Ni(111) on Si2N2O(010) (sinoite structure) was studied in ML-r2SCAN+rVV10 (remark: this method failed a lab check), where its work of separation W_sep equals 2.42 J/m².